Estimated by a model fitted to DFT

According to ML-predicted r2SCAN+rVV10, the orthorhombic ScGe$_2$(010)/monoclinic LaTaO$_4$(001) interface (remark: this method failed a lab check: work of separation) has an interface separation energy of 1.4 J m⁻². According to ML-predicted r2SCAN+rVV10, the tetragonal Sn(100)/zircon-type ZrSiO$_4$(100) interface (remark: this method failed a lab check: work of separation) has an interface separation energy of 0.65 J m⁻². At the ML-predicted r2SCAN+rVV10 level, the trigonal SiTe$_2$(0001)/orthorhombic ZnSiN$_2$(100) interface (remark: this method failed a lab check: work of separation) shows an interface separation energy of 0.58 J m⁻². According to ML-predicted r2SCAN+rVV10, I41/amd Zr9S2(001) on P42/mnm MoO2(001) has an interface separation energy of 4.02 J m⁻². According to ML-predicted r2SCAN+rVV10, the delafossite PtCoO$_2$(0001)/tetragonal TaP(103) interface has an interface separation energy of 5.04 J m⁻². At the ML-predicted r2SCAN+rVV10 level, Fm-3m LaMg3(110) on Pna21 CdP2(100) (remark: this method failed a lab check: work of separation) shows an interface separation energy of 1.34 J m⁻². According to ML-predicted r2SCAN+rVV10, the hexagonal LaCu$_2$(0001)/hexagonal Ru$_7$B$_3$(0001) interface has an interface separation energy of 3.8 J m⁻². At the ML-predicted r2SCAN+rVV10 level, Cmcm Nb2B3(010) on R-3 MgPdF6(01-12) (remark: this method failed a lab check: work of separation) shows an interface separation energy of 5.34 J m⁻².